Properties predicted by machine learning for real and hypothetical materials

Calculations on Cs₂KLa₂Cl₉ (space group P-3m1, #164) with ML-r²SCAN+rVV10 yield a hole mass of 4 m_e.